# A fitted model's guesses (not calculations)

We ran ML-r²SCAN on Na$_{3}$Li$_{21}$In$_{4}$N$_{12}$ (Cc) and found that its m*$_{DOS}$ (electrons) is 0.34 mₑ.
When SrW$_{8}$Zr$_{9}$C$_{18}$ (P$\bar{3}$1m) is calculated with ML-r²SCAN, the cohesion energy is 7.56 eV/atom.
When SrNiPdZn (Cm) is calculated with ML-r²SCAN, the bulk-to-shear modulus ratio is 2.35.
We ran ML-r²SCAN on Ba$_{2}$Al$_{2}$CuAg$_{3}$Pt$_{2}$ (Pm) and found that its degree of spin polarization of the current is 3 %.